# Learned estimates of DFT results for real and hypothetical materials (not simulated directly)

With ML-DFT (r2SCAN), we obtain for La3In2Se (space group P-3m1) a plasma frequency of 2.62 eV.
Calculations on orthorhombic Nb4P3N (space group Imm2) with ML-r²SCAN+rVV10 yield a plasma frequency of 2.30 eV.
Calculations on tetragonal CaGaIn5 (space group P4/mmm) with ML-DFT (r2SCAN) yield a plasma frequency of 6.57 eV.
Calculations on monoclinic La4GeP2S (space group P2/m) with ML-r²SCAN+rVV10 yield a plasma frequency of 1.50 eV.
With ML-DFT (r2SCAN), we obtain for KAs6Ru6Rh2 (space group C2/m) a plasma frequency of 2.59 eV.
With ML-r²SCAN+U, we obtain for La3NiRh2O9 (space group P-3m1) a plasma frequency of 1.10 eV.
With ML-DFT (r2SCAN), we obtain for monoclinic Y6GeSe5 (space group C2/m) a plasma frequency of 4.56 eV.
Calculations on hexagonal Zr6NiBi2 (space group P-62m) with ML-r²SCAN+rVV10 yield a plasma frequency of 3.09 eV.
With ML-r²SCAN+rVV10, we obtain for monoclinic FrAm2Cl8 (space group C2) a plasma frequency of 0.46 eV.
Calculations on MnFe2Pd (space group P63/mmc) with ML-DFT (r2SCAN) yield a plasma frequency of 4.18 eV.
With ML-DFT (r2SCAN), we obtain for hexagonal LaPd2Zn3 (space group P6/mmm) a plasma frequency of 5.49 eV.
With ML-DFT (r2SCAN), we obtain for Y12Al2Sn2GePd (space group Amm2) a plasma frequency of 1.51 eV.
Calculations on orthorhombic V3GaC2 (space group C2221) with ML-DFT (r2SCAN) yield a plasma frequency of 2.76 eV.
With ML-DFT (r2SCAN), we obtain for orthorhombic CaLa7Au5 (space group Imm2) a plasma frequency of 1.97 eV.
Calculations on orthorhombic MnCoAs2 (space group Pnnm) with ML-DFT (r2SCAN) yield a plasma frequency of 4.05 eV.
With ML-DFT (r2SCAN), we obtain for hexagonal BaSr17Y9Zn5 (space group P63/mcm) a plasma frequency of 1.16 eV.